ML-HSE predicts that Lu3Sb6Br2ClO12 [No. 123] has a predicted band gap of 1.77 eV.
ML-r²SCAN predicts that an Au3V/zirconia gate stack (remark: a learned potential made the glass) has a work per unit area to separate the interface without relaxation of 1.26 J m-2.
ML-r2SCAN+rVV10 gives La24As4P8Se9S3 [No. 166] a shear modulus of 42.8 GPa.
ML-r2SCAN+rVV10 predicts that the (10-1) surface of zirconium trisulphide (ZrS3) [No. 11] (from the bulk band edges) has an E_vac − E_VBM of 6.05 eV.
ML-r²SCAN predicts that the (010) surface of AlSn3C3N [No. 25] has an E_vac − EF of 4.62 eV.
ML-DD-RSH-CAM predicts that a C-for-N substitution in CaMg3SiN4 [No. 88] (remark: further charges may be stable) has a charge-state transition level (+/0) referenced to the VBM of 1.35 eV.
ML-r2SCAN+rVV10 with HSE06 band edges gives titanium nitride (110)/monolayer h-BN (remark: this method failed a lab check) an n-SBH of 1.42 eV.
ML-r²SCAN predicts that MgMnAl3Zn2Co5 [No. 65] has a shear modulus of 86 GPa.
ML-r2SCAN with HSE06's shift gives a-Ga14Se86 (remark: a learned potential made the glass; this method failed a lab check) a predicted Tauc band gap of 1.33 eV.
ML-HSE predicts that Cs2NaCrO4 [No. 4] has a predicted band gap of 2.51 eV.
ML-r2SCAN with hybrid band edges predicts that a Ta0.9Be0.1O2.01N0.22/monolayer molybdenum diselenide stack (remark: a learned potential made the glass; this method failed a lab check) has a CBO (Ta0.9Be0.1O2.01N0.22 − MoSe2) of 0.59 eV.
ML-r²SCAN predicts that Y2TaCo2 [No. 8] has a heat of formation of -0.02 eV atom⁻¹.